# Predictions of a model fitted to DFT for possibly hypothetical materials (not first-principles results)

We ran ML-r2SCAN with spin–orbit coupling on CrAgH₈Pb₁₂N₃O₃ (P1̄) and found that its conduction spin splitting is 0 meV. When Sr3MnB7 (Cmcm) is calculated with ML-DFT-r2SCAN, the log moment slope with log volume is 1.2. When MgNi₅B₂ (Immm) is calculated with ML-DFT-r2SCAN, the absorption of a small sphere in water (700 to 1350 nm) is 4.4 μm²/μm³. When N₁₄H₁₆Cl₂PtSe₂ (P1̄) is calculated with ML-r2SCAN+rVV10 shifted to the HSE06 gap, the predicted onset above band gap is 0.15 eV. When Y₂C(101̄4) (R3̄m) grown on Ni₂Ge(100) (Pnma), lattice match 3 is calculated with ML-r2SCAN+rVV10, the contact potential is -1.9 eV. When Sr2Ga3ScO6 (P4/mmm) is calculated with ML-r2SCAN shifted to the HSE06 gap, the onset of direct absorption at 1 per μm is 2.3 eV. When Ca₃Mg₂V₅As₅O₃₀ (I4̄) is calculated with ML-r2SCAN shifted to the HSE06 gap, the refractive index at 589 nm (across c) is 2.0. When LiMn₂In (Fm3̄m) is calculated with ML-DFT-r2SCAN, the largest atomic moment is 4 μB. We ran ML-DFT-r2SCAN on SrLa₂MgIr (P4/mmm) and found that its interband ε2 (3 eV) is 8. When YMg₄Ga₈ (Pnnm) is calculated with ML-DFT-r2SCAN, the elastic constant (C11) is 97 GPa. We ran ML-DFT-r2SCAN on a neutral O vacancy in BaAsO3 (C2/m) (O-rich) and found that its unrelaxed formation energy is 3.4 eV. When AgCr₂PaO₈ (I4̄m2) is calculated with ML-DFT-r2SCAN, the electron density of states mass is 4 m_e.